{"compound": "Ta0.47In0.14Se0.39 glass", "method": "ML-r²SCAN+rVV10", "remark": "a learned potential made the glass", "Young's modulus [GPa]": 68}
{"compound": "Hf0.68Sn0.18Ti0.14O2 glass", "method": "ML-r²SCAN+rVV10", "remark": "a learned potential made the glass", "Young's modulus [GPa]": 142}
{"compound": "Sn0.53Al0.32In0.15O1.77 glass", "method": "ML-r²SCAN+rVV10", "remark": "a learned potential made the glass", "Young's modulus [GPa]": 138}
{"compound": "As0.33Te0.24S0.43 glass", "method": "ML-r²SCAN+rVV10", "remark": "a learned potential made the glass", "Young's modulus [GPa]": 16.3}
{"compound": "Ni0.03Si0.87N0.1 glass (2.327 g/cc)", "method": "ML-r²SCAN+rVV10", "remark": "a learned potential made the glass", "Young's modulus [GPa]": 120}
{"compound": "amorphous Ti81La19 oxynitride with 50% N", "method": "ML-r²SCAN+rVV10", "remark": "a learned potential made the glass", "Young's modulus [GPa]": 137}
{"compound": "Si–N glass (84 at.% Si and 16 at.% N, 2.271 g/cc)", "method": "ML-r²SCAN+rVV10", "remark": "a learned potential made the glass", "Young's modulus [GPa]": 120}
{"compound": "As0.33Sb0.29Se0.38 glass", "method": "ML-r²SCAN+rVV10", "remark": "a learned potential made the glass", "Young's modulus [GPa]": 21.7}
{"compound": "amorphous Zr67Al33 oxynitride with 17% N", "method": "ML-r²SCAN+rVV10", "remark": "a learned potential made the glass", "Young's modulus [GPa]": 148}
{"compound": "Ga0.11Si0.76H0.13 glass (2.249 g/cc)", "method": "ML-r²SCAN+rVV10", "remark": "a learned potential made the glass", "Young's modulus [GPa]": 102}
{"compound": "(HfO2)0.575(Al2O3)0.198(TiO2)0.156(SiO2)0.072 glass", "method": "ML-r²SCAN+rVV10", "remark": "a learned potential made the glass", "Young's modulus [GPa]": 143}
{"compound": "amorphous P26Sb11Se49Te14", "method": "ML-r²SCAN+rVV10", "remark": "a learned potential made the glass", "Young's modulus [GPa]": 17.3}
{"compound": "amorphous Hf68H24Ta8 at 2.323 g/cm³", "method": "ML-r²SCAN+rVV10", "remark": "a learned potential made the glass", "Young's modulus [GPa]": 112}
{"compound": "Fe0.63Zr0.14Co0.11B0.12 glass", "method": "ML-DFT-r2SCAN", "remark": "a learned potential made the glass; the modulus is about 15% above a fully relaxed glass's", "Young's modulus [GPa]": 138}
{"compound": "Pb0.5Hf0.5O1.5 glass", "method": "ML-r²SCAN+rVV10", "remark": "a learned potential made the glass", "Young's modulus [GPa]": 61}
{"compound": "amorphous Ti37Ta26Al19Sc18 oxide", "method": "ML-r²SCAN+rVV10", "remark": "a learned potential made the glass", "Young's modulus [GPa]": 119}
{"compound": "amorphous Sn78Ga18Ge4 oxide", "method": "ML-r²SCAN+rVV10", "remark": "a learned potential made the glass", "Young's modulus [GPa]": 128}
{"compound": "amorphous Al49B32Na14Ti5 oxide", "method": "ML-r²SCAN+rVV10", "remark": "a learned potential made the glass", "Young's modulus [GPa]": 78}
{"compound": "Ag0.05Te0.95 glass", "method": "ML-r²SCAN+rVV10", "remark": "a learned potential made the glass", "Young's modulus [GPa]": 21.8}
{"compound": "Ga0.34Zn0.33In0.2W0.13O1.53 glass", "method": "ML-r²SCAN+rVV10", "remark": "a learned potential made the glass", "Young's modulus [GPa]": 88}
{"compound": "aluminum lanthanum hafnium oxynitride glass (La/(Al+La+Hf) = 0.38, Hf/(Al+La+Hf) = 0.22, N/(N+O) = 0.49)", "method": "ML-r²SCAN+rVV10", "remark": "a learned potential made the glass", "Young's modulus [GPa]": 112}
{"compound": "(ZnO)0.6(GeO2)0.26(SnO2)0.14 glass", "method": "ML-r²SCAN+rVV10", "remark": "a learned potential made the glass", "Young's modulus [GPa]": 92}
{"compound": "amorphous Ge18S68Se14", "method": "ML-r²SCAN+rVV10", "remark": "a learned potential made the glass", "Young's modulus [GPa]": 11.1}
{"compound": "Sn0.64Zn0.24Ga0.12O1.7 glass", "method": "ML-r²SCAN+rVV10", "remark": "a learned potential made the glass", "Young's modulus [GPa]": 123}